Surrogate-model predictions for real and hypothetical materials

We ran ML-r2SCAN+rVV10 with HSE06 band edges on a F(Te) center in rhombohedral ordered CdTe0.25Se0.75 (No. 160) (at the chemical potential limit most favorable to the defect) (remark: further charges may be stable) and found that its defect formation energy with EF halfway between the VBM and CBM is 0.6 eV.
We ran ML-r2SCAN with HSE06 band edges on a V(S) center in orthorhombic LiS3SrY (No. 62) (at the chemical potential limit most favorable to the defect) (remark: further charges may be stable) and found that its defect formation energy with EF halfway between the VBM and CBM is -0.2 eV.
When Ag vacancy in AgCu2PSe4 (I-42m) (in the growth that favours it most) is calculated with ML-r2SCAN with HSE06 band edges (remark: further charges may be stable), the defect formation energy with EF halfway between the VBM and CBM is -0.3 eV.
When Au on Cd's site in BeCdZn2Se4 (I-42m) (in the growth that favours it most) is calculated with ML-r2SCAN+rVV10 with HSE06 band edges (remark: further charges may be stable), the defect formation energy with EF halfway between the VBM and CBM is 0.5 eV.
We ran ML-r2SCAN+rVV10 with HSE06 band edges on a V(Cd) center in rhombohedral Cd2In2Se5 (No. 160) (at the chemical potential limit most favorable to the defect) (remark: further charges may be stable) and found that its defect formation energy with EF halfway between the VBM and CBM is 1.1 eV.
We ran ML-r2SCAN+rVV10 with HSE06 band edges on Zn on Al's site in BaAl2In3CuP6 (I-42d) (in the growth that favours it most) (remark: further charges may be stable) and found that its defect formation energy with EF halfway between the VBM and CBM is 0.2 eV.
We ran ML-r2SCAN+rVV10 with HSE06 band edges on a V(Sc) center in monoclinic S3SbSc (No. 11) (at the chemical potential limit most favorable to the defect) (remark: further charges may be stable) and found that its defect formation energy with EF halfway between the VBM and CBM is 0.5 eV.
When a V(O) center in orthorhombic InO6Sc3 (No. 28) (at the chemical potential limit most favorable to the defect) is calculated with ML-r2SCAN with HSE06 band edges (remark: further charges may be stable), the defect formation energy with EF halfway between the VBM and CBM is 1.1 eV.
When Ba on Te's site in Ag2CdSiTeS3 (Cm) is calculated with an ML model of the study of a defect (r2SCAN, against HSE06's band edges) (remark: further charges may be stable), the ΔHf of the defect at EF = E_VBM + Eg/2 in its most favorable growth limit is 2.7 eV.
We ran ML-r2SCAN with HSE06 band edges on an Al(Si) center in orthorhombic BaN8OSi6 (No. 44) (at the chemical potential limit most favorable to the defect) (remark: further charges may be stable) and found that its defect formation energy with EF halfway between the VBM and CBM is 0.2 eV.
When a F(Te) center in tetragonal ordered Mg0.4Hg0.6Te (No. 119) (at the chemical potential limit most favorable to the defect) is calculated with ML-r2SCAN+rVV10 with HSE06 band edges (remark: further charges may be stable), the defect formation energy with EF halfway between the VBM and CBM is 1.5 eV.
When a Cl(O) center in trigonal Mg2O3Zn (No. 164) (at the chemical potential limit most favorable to the defect) is calculated with ML-r2SCAN with HSE06 band edges (remark: further charges may be stable), the defect formation energy with EF halfway between the VBM and CBM is 2.1 eV.
When Ge on Ga's site in GaAl7N8 (Cm) is calculated with an ML model of the study of a defect (r2SCAN, against HSE06's band edges, with one trapped carrier's self-interaction removed) (remark: further charges may be stable), the ΔHf of the defect at EF = E_VBM + Eg/2 in its most favorable growth limit is 0.4 eV.
We ran ML-r2SCAN+rVV10 with HSE06 band edges on a H(i) center in hexagonal Cs2Ni3S4 (No. 194) (at the chemical potential limit most favorable to the defect) (remark: further charges may be stable) and found that its defect formation energy with EF halfway between the VBM and CBM is 1.6 eV.
We ran an ML model of the study of a defect (r2SCAN, against HSE06's band edges, with one trapped carrier's self-interaction removed) on a Hf(Y) center in orthorhombic O6Rh3Y (No. 19) (remark: further charges may be stable) and found that its ΔHf of the defect at EF = E_VBM + Eg/2 in its most favorable growth limit is 1.0 eV.
When a H(i) center in trigonal ordered ZnTe0.5Se0.5 (No. 156) (at the chemical potential limit most favorable to the defect) is calculated with ML-r2SCAN+rVV10 with HSE06 band edges (remark: further charges may be stable), the defect formation energy with EF halfway between the VBM and CBM is 2.0 eV.